| Formula | Space group | Case | Theory | Remark | Result |
|---|---|---|---|---|---|
| (110)-oriented Ba6O7 surface | P-1 | - | ML-r²SCAN | - | γ_surf 0.49 J m-2 |
| Ir | Fm-3m | Ti in dilute solid solution | ML-r²SCAN | - | solution enthalpy referenced to the pure solute element -2.86 eV |
| MgPt7Zn4 | P-1 | - | ML-r²SCAN | - | estimated E_g 0.00 eV |
| Y9Ga9B4Rh9 | Cmcm | - | ML-r²SCAN | - | estimated E_g 0.00 eV |
| amorphous Ta37Sr31Ti17Ge15 oxide | - | - | ML-r2SCAN+rVV10 | a learned potential made the glass | gravimetric density 5.80 g/cm^3 |
| Mn8Ga2GeO21 | Imm2 | - | ML-B3LYP | without LO-TO splitting | highest Γ-point phonon frequency 811 cm-1 |
| GaAl3P4O16 | C2 | - | ML-r2SCANh | without LO-TO splitting | highest Γ-point phonon frequency 1263 cm-1 |
| InAs0.75Sb0.25/In0.9375Ga0.0625As0.5P0.5 heterojunction, (001) orientation, at the in-plane lattice constant of GaSb | - | - | ML-HSE06+SOC | this method failed a lab check | barrier height for electrons going from InAs0.75Sb0.25 to In0.9375Ga0.0625As0.5P0.5 0.16 eV |
| MoNi7O16 | P6_3/mcm | - | ML-r2SCANh | without LO-TO splitting | highest Γ-point phonon frequency 809 cm-1 |
| amorphous SiO2/HfO2 with an oxide layer of 75% Ta and 25% Ba | - | - | ML-r²SCAN | a learned potential made the glass; this method failed a lab check; the HfO2 is largely crystalline | ΔV_T -0.550 V |
| InSrGe4N7 | P2_1 | - | ML-r²SCAN | - | hole effective mass m_h* 2.70 m₀ |
| Ba2Mg3F10 | C2/m | Te on F's site | ML-r2SCAN with HSE06 band edges | further charges may be stable | (+1/0) level relative to the valence band maximum 3.75 eV |
| LaLuO3/Ba0.5Pb0.5HfO3 heterojunction, (001) orientation, at the in-plane lattice constant of GdScO3 | - | - | an ML model of a dielectric-dependent hybrid+SOC | this method failed a lab check | barrier height for holes going from LaLuO3 to Ba0.5Pb0.5HfO3 0.12 eV |
| rhombohedral Fe2O3 (01-12)/zircon-type YVO4 (100) | - | - | ML-r2SCAN+rVV10 | this method failed a lab check | work of separation 1.18 J m-2 |
| RbPO3NH3 | P6_3 | H vacancy (VH) | ML-r2SCAN with HSE06 band edges | further charges may be stable | (0/-1) level relative to the valence band maximum 2.35 eV |
| In(101) on KCl(001) (rock salt structure) | - | - | ML-r2SCAN+rVV10 | this method failed a lab check | work of separation 0.25 J m-2 |